Surrogate-model predictions

ML-HSE06 run on C (Fd-3m), extra, interstitial oxygen atom beside sodium replacing a carbon atom finished: defect-pair binding energy for Na_C(-1) + O_i(0) → Na_C–O_i(-1) = 3.94 eV